These calculated values have been blurred a little, so none is exact.

With approximate r2SCAN, the double donor level (2+/+) above E$_{v}$ for F on O's site next to Hf on Al's site in rhombohedral LaAlO3 (R-3c) is about 4.9 eV.
For the interfacial segregation energy relative to bulk InP for O in place of As or P at the interface of In0.5Ga0.5As on InP(001) (1.43×10¹⁴ per cm²), the approximate r2SCAN value is -0.06 eV.
This section concerns F on O's site next to a vacancy of Ti in tetragonal SrTiO3 (I4/mcm) (remark: sensitive to the host's soft mode; the perfect host can distort, which the reference lacks; F_O–v_Ti can rearrange into a lower defect), whose metastable double acceptor level (−/2−) below E$_{c}$ in approximate HSE06 is about 2.24 eV.
According to approximate r²SCAN+rVV10 with HSE06 band edges, the barrier height for holes going from Ge to CdSe for the Ge(100) (Fd$\bar{3}$m)/CdSe(100) (F$\bar{4}$3m) interface equals 1.60 eV.
The value we adopt for the approximate HSE06 with spin–orbit coupling barrier height for electrons going from Al$_{0.0625}$Ga$_{0.9375}$P to Al$_{0.375}$Ga$_{0.625}$As$_{0.0625}$P$_{0.9375}$ of the Al$_{0.0625}$Ga$_{0.9375}$P/Al$_{0.375}$Ga$_{0.625}$As$_{0.0625}$P$_{0.9375}$ interface on In$_{0.125}$Ga$_{0.875}$P(110) is -0.32 eV.
The short answer is that the approximate HSE06 energy difference ΔE (substitutional site in the 2nd Ge atomic plane minus main interfacial site) for the GaAs/Ge(110) heterojunction with Sn replacing an interfacial Ge atom (1.46×10¹⁴ cm⁻²) is about 0.08 eV.
For O-site F next to O-site F ($\mathrm{F_{O}}$–$\mathrm{F_{O}}$) in bixbyite scandium sesquioxide, the transition level (2+/0) above E$_{v}$ expected from approximate PBE0 is about 5.2 eV.
Q: What is the approximate r²SCAN+rVV10 with HSE06 band edges barrier height for electrons going from WSi$_{2}$N$_{4}$ to CaI$_{2}$ for the CaI$_{2}$/WSi$_{2}$N$_{4}$ vdW heterojunction? A: about 0.30 eV.
The approximate HSE06 prediction for the pair binding energy (energy released on pairing) for neutral pair from neutral constituents of Si-site P next to Si-site P ($\mathrm{P_{Si}}$–$\mathrm{P_{Si}}$) in 3C-carborundum (F$\bar{4}$3m) is about -0.8 eV.
For reference, the approximate dielectric-dependent hybrid with spin–orbit coupling barrier height for electrons going from K$_{0.5}$Ag$_{0.5}$Ta$_{0.25}$Nb$_{0.75}$O$_{3}$ to KTa$_{0.75}$Nb$_{0.25}$O$_{3}$ for K0.5Ag0.5Ta0.25Nb0.75O3/KTa0.75Nb0.25O3 on NaTaO3(001) (remark: this method failed a lab check: barrier for electrons) is about 0.33 eV.
Going by approximate r2SCAN, the ΔE$_{m}$ ([0 1 0] direction) for diffusion of Al-site Hf via Al vacancies in θ-aluminum(III) oxide (C2/m, q = -2) should be 3.09 eV.
At the approximate r²SCAN+rVV10 with HSE06 band edges level, the barrier height for holes going from ZnS to BaTiO$_{3}$ for F-43m ZnS(100) on Amm2 BaTiO3(010) is 1.56 eV.
Entry for Ga-site Be next to a vacant Ga site ($\mathrm{Be_{Ga}}$–$\mathrm{Va_{Ga}}$) in hexagonal gallium mononitride (remark: Be_Ga–v_Ga(-4) may not be converged; Be_Ga–v_Ga can rearrange into a lower defect): approximate HSE06 transition level (3−/4−) above E$_{v}$ = 3.1 eV.
